Estimates, from a fitted model

ML-estimated fundamental gap [eV]
Bi1.92In0.08TeSe2: 0.37
W2PbTaF19: 4.79
Mo3V2Sr2O15: 2.11
CuPbO3: 1.58
GdCd4B3O8.5N1.5: 3.20
ZnSn0.05Ge0.95P2: 1.98
ZrLi2BaS4: 3.06
MgH6SeO7: 5.65